MgCuAg2 (I4/mmm), (100) surface by ML-r2SCAN => surface formation energy 1.08 J/m^2
(221) intermetallic Mn₃Pd₅ surface (Cmmm, #65) by ML-r2SCAN => electron work function 4.60 eV